Machine-learning estimates, not calculations

When NiSi(001) [Pnma]/TiGa<sub>3</sub>(112) [I4/mmm] is calculated with ML-r²SCAN+rVV10, the ideal work of separation (W<sub>sep</sub>) is 2.65 J/m^2. We ran ML-r²SCAN+rVV10 on R-3m RbTbSe2(0001) on F-43m InP(111)B and found that its ideal work of separation (W<sub>sep</sub>) is 0.54 J/m^2. We ran ML-r²SCAN+rVV10 on Nb<sub>5</sub>N<sub>6</sub>(0001) [P6<sub>3</sub>/mcm]/ErMg(100) [Pm-3m] and found that its ideal work of separation (W<sub>sep</sub>) is 3.19 J/m^2. We ran ML-r²SCAN+rVV10 on SrTiO<sub>3</sub>(110) [Pm-3m]/Sr<sub>2</sub>B<sub>2</sub>O<sub>5</sub>(100) [P2<sub>1</sub>/c] and found that its ideal work of separation (W<sub>sep</sub>) is 0.92 J/m^2. We ran ML-r²SCAN+rVV10 on Ta<sub>2</sub>N(11-2-1) [P-31m]/NdHg(111) [Pm-3m] and found that its ideal work of separation (W<sub>sep</sub>) is 2.71 J/m^2. We ran ML-r²SCAN+rVV10 on ZrIr<sub>3</sub>(100) [Pm-3m]/ZnIn<sub>2</sub>Se<sub>4</sub>(100) [I-4] (remark: this method failed a lab check: work of separation) and found that its ideal work of separation (W<sub>sep</sub>) is 2.7 J/m^2. When PaAs<sub>2</sub>(001) [P4/nmm]/LaCuO<sub>2</sub>(01-12) [R-3m] is calculated with ML-r²SCAN+rVV10 (remark: this method failed a lab check: work of separation), the ideal work of separation (W<sub>sep</sub>) is 1.53 J/m^2. We ran ML-r²SCAN+rVV10 on Pb(111) on La-ended La2SiO5(010) (X1 oxyorthosilicate structure) (remark: this method failed a lab check: a work of adhesion's change between two substrates) and found that its separation work is 0.59 J/m^2. When Pd<sub>3</sub>Sn(100) [Pm-3m]/Ga<sub>2</sub>Te<sub>5</sub>(101) [I4/m] is calculated with ML-r²SCAN+rVV10 (remark: this method failed a lab check: work of separation), the ideal work of separation (W<sub>sep</sub>) is 2.12 J/m^2. We ran ML-r²SCAN+rVV10 on TaO<sub>2</sub>(101) [P4<sub>2</sub>/mnm]/MoO<sub>2</sub>(010) [P2<sub>1</sub>/c] and found that its ideal work of separation (W<sub>sep</sub>) is 2.28 J/m^2. When KErS<sub>2</sub>(10-14) [R-3m]/HfZrO<sub>4</sub>(001) [P-1] [baddeleyite (001)] is calculated with ML-r²SCAN+rVV10, the ideal work of separation (W<sub>sep</sub>) is 0.93 J/m^2. We ran ML-r²SCAN+rVV10 on CuSe<sub>2</sub>(010) [Pnnm]/TaIr<sub>3</sub>(111) [Pm-3m] and found that its ideal work of separation (W<sub>sep</sub>) is 2.27 J/m^2. When Pd<sub>2</sub>B(101) [Pnnm]/K<sub>3</sub>As(10-10) [P6<sub>3</sub>/mmc] is calculated with ML-r²SCAN+rVV10 (remark: this method failed a lab check: work of separation), the ideal work of separation (W<sub>sep</sub>) is 1.2 J/m^2. We ran ML-r²SCAN+rVV10 on Ba<sub>2</sub>ZnN<sub>2</sub>(110) [I4/mmm]/CdSiAs<sub>2</sub>(101) [I-42d] and found that its ideal work of separation (W<sub>sep</sub>) is 0.73 J/m^2. When P63/mmc Zn(0001) on I222 Ag2BaSnS4(010) is calculated with ML-r²SCAN+rVV10 (remark: this method failed a lab check: work of separation), the ideal work of separation (W<sub>sep</sub>) is 0.38 J/m^2. When CsO(011) [Immm]/MgO(100) [Fm-3m] is calculated with ML-r²SCAN+rVV10, the ideal work of separation (W<sub>sep</sub>) is 0.17 J/m^2. When a Sr(001) coating on TaN-terminated TaN(11−21) (ε-TaN type) is calculated with ML-r²SCAN+rVV10 (remark: this method has passed no lab check, and failed one on pairs that react), the separation work is 1.87 J/m^2. We ran ML-r²SCAN+rVV10 on LaCu<sub>2</sub>(10-10) [P6/mmm]/YB<sub>2</sub>(10-10) [P6/mmm] and found that its ideal work of separation (W<sub>sep</sub>) is 3.94 J/m^2. We ran ML-r²SCAN+rVV10 on Cr<sub>5</sub>B<sub>3</sub>(101) [I4/mcm]/Nb(110) [Im-3m] and found that its ideal work of separation (W<sub>sep</sub>) is 5.47 J/m^2. We ran ML-r²SCAN+rVV10 on RuTe<sub>2</sub>(110) [Pa-3]/CdZnTe<sub>2</sub>(100) [P-4m2] [zincblende (110)] and found that its ideal work of separation (W<sub>sep</sub>) is 0.8 J/m^2. When I4/mmm Ba4Sb2O(001) on R-3c IrF3(10-14) is calculated with ML-r²SCAN+rVV10, the ideal work of separation (W<sub>sep</sub>) is 2.3 J/m^2. When Nb(110) [Im-3m]/GaF<sub>3</sub>(01-12) [R-3c] is calculated with ML-r²SCAN+rVV10 (remark: this method failed a lab check: work of separation), the ideal work of separation (W<sub>sep</sub>) is 2.03 J/m^2. When P-6m2 NbN(10-10) on P4/nmm WO3(001) is calculated with ML-r²SCAN+rVV10 (remark: this method failed a lab check: work of separation), the ideal work of separation (W<sub>sep</sub>) is 0.8 J/m^2. We ran ML-r²SCAN+rVV10 on a Pb(111) coating on rhombohedral trifluoride-structured AlF<sub>3</sub>(10−10) (remark: this method failed a lab check: a work of adhesion's change between two substrates) and found that its separation work is 0.22 J/m^2.